Surrogate-model predictions

tetragonal Ta₂B(211) on top of hexagonal NbAu₂(101̄1)
functional: surrogate r2SCAN+rVV10
work of interfacial separation: 4.22 J m-2

trigonal SiO₂(101̄0) on top of orthorhombic SrCaSi(001)
functional: surrogate r2SCAN+rVV10
work of interfacial separation: 2.51 J m-2

cubic BP(110) on top of tetragonal Zr₃GeO₈(101)
functional: surrogate r2SCAN+rVV10
work of interfacial separation: 1.6 J m-2

C2/m CuAl(11-2) on P63/mmc Zr(0001)
functional: surrogate r2SCAN+rVV10
work of interfacial separation: 3.43 J m-2

cubic TiIr₃(110) on top of hexagonal Hf(101̄1)
functional: surrogate r2SCAN+rVV10
work of interfacial separation: 6.21 J m-2

tetragonal TaO₂(110) on top of tetragonal BaWO₄(101)
functional: surrogate r2SCAN+rVV10
remark: this method failed a lab check: work of separation
work of interfacial separation: 1.11 J m-2

cubic RbCaF₃(100) on top of cubic MgTe₂(100)
functional: surrogate r2SCAN+rVV10
work of interfacial separation: 0.45 J m-2

orthorhombic Mo₂C(010) on top of hexagonal Hf₂S(0001)
functional: surrogate r2SCAN+rVV10
work of interfacial separation: 4.97 J m-2

rutile IrO₂(100) on top of tetragonal AuI(001)
functional: surrogate r2SCAN+rVV10
remark: this method failed a lab check: work of separation
work of interfacial separation: 0.45 J m-2

I41/a CaZnF4(101) on F-43m InAs(110)
functional: surrogate r2SCAN+rVV10
work of interfacial separation: 0.72 J m-2

α-BiTaO₄(010) on top of cubic Rb₂O(111)
functional: surrogate r2SCAN+rVV10
work of interfacial separation: 1.1 J m-2

IrO₂(101)–Cd(0001) interface
functional: surrogate r2SCAN+rVV10
remark: this method has passed no lab check, and failed one on pairs that react
work of separation (WoS): 1.7 J m-2

α-MoGe₂(001) on top of trigonal TiSe₂(0001)
functional: surrogate r2SCAN+rVV10
work of interfacial separation: 1.4 J m-2

cubic FeNi₃(100) on top of rhombohedral BaSnF₆(101̄0)
functional: surrogate r2SCAN+rVV10
remark: this method failed a lab check: work of separation
work of interfacial separation: 0.55 J m-2

cubic TbHg(111) on top of monoclinic Ta₂Te₃(201̄)
functional: surrogate r2SCAN+rVV10
work of interfacial separation: 1.55 J m-2

Ba(110) on TiB(101) (FeB structure)
functional: surrogate r2SCAN+rVV10
remark: this method has passed no lab check, and failed one on pairs that react
work of separation (WoS): 2 J m-2